Properties predicted by machine learning for real and hypothetical materials.

- PtTmP in P6_3/mmc: ML-DFT-r2SCAN (remark: probably metallic, and in good metals electrons carry most of the heat) κph,min 0.69 W/m-K
- Tl5Gd6P5 in P-3m1: ML-DFT-r2SCAN (remark: probably metallic, and in good metals electrons carry most of the heat) κph,min 0.46 W/m-K
- AgCa2 in P4/m: ML-DFT-r2SCAN (remark: probably metallic, and in good metals electrons carry most of the heat) κph,min 0.41 W/m-K
- CuPt6Y in P4/mmm: ML-DFT-r2SCAN (remark: probably metallic, and in good metals electrons carry most of the heat) κph,min 0.72 W/m-K